# Values estimated by a neural network for real and hypothetical materials

[ML-r²SCAN] GaHf3Zn2 (space group #65): elastic stiffness constant C66 = 40.8 GPa
[ML-r²SCAN] Au3CaSr (space group #63): elastic stiffness constant C66 = 24.6 GPa
[ML-r²SCAN] PrMnSi (space group P21/c): elastic stiffness constant C66 = 56.1 GPa
[ML-r²SCAN] B2LuNi2 (space group #81): elastic stiffness constant C66 = 91.7 GPa
[ML-r²SCAN] TaWPt6 (space group Pmm2): elastic stiffness constant C66 = 84.9 GPa
[ML-r2SCAN+rVV10] AuGaGeSe4 (space group #82): elastic stiffness constant C66 = 26.9 GPa
[ML-r²SCAN] SrGeScSe3 (space group Pnma): elastic stiffness constant C66 = 28.9 GPa
[ML-r²SCAN] Ti3GaSi2 (space group Cmme): elastic stiffness constant C66 = 98.4 GPa
[ML-r²SCAN] La2RuGeN (space group P4/mmm): elastic stiffness constant C66 = 28.4 GPa
[ML-r²SCAN] Cu2HfRh4Ga (space group F222): elastic stiffness constant C66 = 65.1 GPa
[ML-r²SCAN] CCo6Zn2 (space group #123): elastic stiffness constant C66 = 67.2 GPa
[ML-r²SCAN] Ag2KN4O12Rb (space group #12): elastic stiffness constant C66 = 6.7 GPa
[ML-r²SCAN] MgAu8In2 (space group C2/m): elastic stiffness constant C66 = 28.2 GPa
[ML-r²SCAN] InRh5Ti4 (space group #123): elastic stiffness constant C66 = 61.2 GPa
[ML-r²SCAN] CuNi4Pt4 (space group I4/mmm): elastic stiffness constant C66 = 59.3 GPa
[ML-r²SCAN] Ge3N2O11S2Zn10 (space group #36): elastic stiffness constant C66 = 36.4 GPa
[ML-r²SCAN] Ba2Ni4PoTiY2 (space group #123): elastic stiffness constant C66 = 30.0 GPa
[ML-r²SCAN] TiY2InC (space group P4/mmm): elastic stiffness constant C66 = 65.4 GPa
[ML-r²SCAN] As2MgNi2 (space group #139): elastic stiffness constant C66 = 10.3 GPa
[ML-r2SCAN+rVV10 and r2SCAN] Cu2S2SiTe2Zn (space group #1): elastic stiffness constant C66 = 35.0 GPa
[ML-r²SCAN] MgNi9Rh2 (space group #123): elastic stiffness constant C66 = 126.5 GPa
[ML-r²SCAN] Ag3PdZr4 (space group #123): elastic stiffness constant C66 = 33.7 GPa
[ML-r²SCAN] CoNi7Si8 (space group #2): elastic stiffness constant C66 = 126.8 GPa
[ML-r2SCAN+rVV10] Bi3InSe8Sn2 (space group #12): elastic stiffness constant C66 = 21.2 GPa
[ML-r2SCAN+rVV10] CdF8GeMgSn (space group #129): elastic stiffness constant C66 = 32.8 GPa
[ML-r²SCAN] GaIn2Zr (space group #59): elastic stiffness constant C66 = 64.2 GPa
[ML-r²SCAN] Cu2Sc6Sn7 (space group #12): elastic stiffness constant C66 = 45.8 GPa
[ML-r²SCAN] Co5FeNbNi5Pd4 (space group #12): elastic stiffness constant C66 = 114.6 GPa
[ML-r²SCAN] Be3Cr9Ni5Rh15 (space group #64): elastic stiffness constant C66 = 124.4 GPa
[ML-r²SCAN] Eu2IrO7W (space group #1): elastic stiffness constant C66 = 66.3 GPa
[ML-r²SCAN] CuP2PdRh (space group #119): elastic stiffness constant C66 = 33.0 GPa
[ML-r2SCAN+U] Ag2F14IrMn2Y (space group #2): elastic stiffness constant C66 = 15.8 GPa